ML estimates for known or invented materials (not simulated directly):

Q: What does ML-r2SCAN+rVV10 give for amorphous Ge12Te70Ga18 (remark: a learned potential made the glass)?
A: The mass per unit volume is 5.41 g cm⁻³.

Q: What does ML-DFT (r2SCAN) give for Ag2BiF5 in Pnma?
A: The electron effective mass m* is 1.26 m_e.

Task: estimate the ML-hybrid DFT (HSE06) result for KNa$_{3}$Mg$_{2}$B$_{12}$O$_{22}$ in P-1.
Answer: predicted band gap 6.76 eV

Q: What does ML-r2SCAN+rVV10 give for Ia-3 Gd2O3(110) on I-42d CdSnAs2(110) (remark: this method failed a lab check)?
A: The work of separation (WoS) is 0.75 J/m2.

Q: What does an ML model of a learned potential give for a-SiO$_{2}$–TiO$_{2}$–MgO (66 mol% SiO$_{2}$, 26 mol% TiO$_{2}$, 8 mol% MgO)?
A: The density (d) is 2.55 g cm⁻³.

Task: estimate the ML-DFT (r2SCAN) result for the Na$_{3}$Er$_{2}$CoS$_{6}$(131) surface in C2/m (remark: 4f levels left out).
Answer: ionization potential 5.02 eV

Task: estimate the ML-r2SCAN on a learned potential's paths result for K migration by the interstitial mechanism in K3InP2 in Ibam (charge: 3, path: the easiest).
Answer: barrier height for migration 0.22 eV

Task: estimate the ML-r2SCAN with HSE06's shift result for amorphous Hf75Si18Zr7 oxynitride with 42% N (remark: a learned potential made the glass; this method failed a lab check).
Answer: predicted optical band gap (Tauc) 3.55 eV

Task: estimate the ML-DFT (r2SCAN) result for Ni$_{2}$PdRhSe$_{6}$ in R3.
Answer: predicted band gap 0.00 eV

Q: What does ML-DFT (r2SCAN) give for La$_{15}$YIn$_{4}$ in P4/mmm?
A: The formation energy from the elements is -0.28 eV atom⁻¹.

Task: estimate the ML-r2SCAN+rVV10 result for a-Te$_{39}$Si$_{36}$S$_{20}$Se$_{5}$ (remark: a learned potential made the glass).
Answer: Young's modulus 16.5 GPa

Q: What does ML-r2SCAN+rVV10 with HSE06 band edges give for Ge on In's site in In2GeSe in I-42d (in the growth that favours it most) (remark: further charges may be stable)?
A: The formation energy with the Fermi level at midgap is 0.56 eV.